Source of all values: a machine-learned model estimating the named method's output, not calculations or measurements. Some random noise has been added.

Method: estimated HSE06; property: binding energy (cost of moving the two defects far apart, all species neutral); structure: an extra N atom between lattice sites taken up by the Be monovacancy in BeO (P63mc); value: about 5.73 eV.
At the estimated HSE06 level, the neutral-pair binding energy (positive when the pair is more stable than its separate neutral parts) for one Pt atom in an interstitial position and the Nb-on-Sr substitution side by side in tetragonal SrTiO3 is 2.1 eV.
[estimated HSE06] The pair binding energy (neutral charge states, negative if unbound) for interstitial Au paired with Sc at a site normally held by W at nearest-neighbour distance in WSe2 (P63/mmc) is 1.37 eV.
Entry for Zn on the Ti sublattice adjacent to W on the Ti sublattice in TiO2 (P42/mnm) (remark: all defects neutral): estimated HSE06 defect-pair binding energy = about 1.6 eV.
We report the estimated HSE06 pairwise binding energy for the nearest-neighbour configuration of B occupying one Cu site and the Cl_i defect in cuprite Cu2O (remark: all defects neutral) as 2.90 eV.
In this work, the pair binding energy for a pair of adjacent defects in rock-salt MgO comprising a single Mg vacancy and the F_O substitutional defect (remark: all defects neutral) at the estimated HSE06 level is about 5.75 eV.
In the case of the first-neighbour pair formed by the F-on-O substitution and an extra Sc atom between lattice sites in ZnO (P63mc), the complex binding energy (sum of the two neutral formation energies minus that of the neutral pair) from estimated HSE06 is about -0.3 eV.
We report the estimated HSE06 pair binding strength (energy by which the neutral pair lies below its separate neutral constituents) for the V_O defect and substitutional Nb on the Al site on neighbouring sites in rhombohedral LaAlO3 as about 0.33 eV.
Here the neutral complex binding energy for a single vanadium atom replacing Sc as a nearest neighbour of a single Br atom replacing O in bixbyite Sc2O3 is given by estimated HSE06 as about 0.06 eV.
Estimated HSE06 | a complex of substitutional Fe on the Ga site and C substituting for O at nearest-neighbour separation in β-Ga2O3 | neutral-pair binding energy | 0.61 eV
We consider a single Se vacancy in the first coordination shell of Ti at a site normally held by W in bulk 2H-WSe2, for which the estimated HSE06 pair binding energy (energy of the isolated neutral defects minus that of the neutral pair) is 0.38 eV.
Evaluating the binding energy (separated minus paired, all defects neutral) for hafnon, HfSiO4 with a single Cd atom replacing Si sitting right next to the As-on-Si substitution with estimated HSE06 gives about 5.9 eV.
If you need the pairwise binding energy for tetragonal SrTiO3 with a single La atom replacing Sr sitting right next to the Ti vacancy (remark: all defects neutral), estimated HSE06 gives about 3.05 eV.
The estimated HSE06 prediction for the association energy (energy released on pairing, with all species neutral) of zinc-blende ZnSe containing the Ta interstitial and Sb at a site normally held by Zn as nearest neighbours is about 2.00 eV.
